Formula & Functional & Remark & Work of separation [J/m²] \\
\hline
Tl (0001) on top of Pt2Si (101) & ML-r2SCAN+rVV10 & this method failed a lab check & 1.70 \\
Al (001) on top of Ta2C (01−12) & ML-r2SCAN+rVV10 & this method failed a lab check & 3.42 \\
Rh (111) on top of Li2O (111) & ML-r2SCAN+rVV10 & this method failed a lab check & 0.78 \\
La (111) on top of Ta2Si (101) & ML-r2SCAN+rVV10 & this method failed a lab check & 3.02 \\
Sr(111) on TaB(111) (CrB structure) & ML-r2SCAN+rVV10 & this method failed a lab check & 2.01 \\
TiN (001) on top of Al2SiO5 (101) & ML-r2SCAN+rVV10 & this method failed a lab check & 0.90 \\
Ni (001) on top of Mo2C (101) & ML-r2SCAN+rVV10 & this method failed a lab check & 4.32 \\
In(101) on Si3N4(0001) (β-silicon nitride structure) & ML-r2SCAN+rVV10 & this method failed a lab check & 0.91 \\